Surrogate-model predictions

[surrogate DFT-HSE06] wurtzite GaN (space group P63mc), Hf on Ga's site next to interstitial F (remark: shallow levels aren't counted): (+/2+) defect level below the bottom of the conduction band = 2.99 eV
[ML-predicted DFT-HSE06] 4H-SiC (space group P63mc), Se on C's site next to Ti on C's site (remark: shallow levels aren't counted): (+/2+) defect level below the bottom of the conduction band = 0.89 eV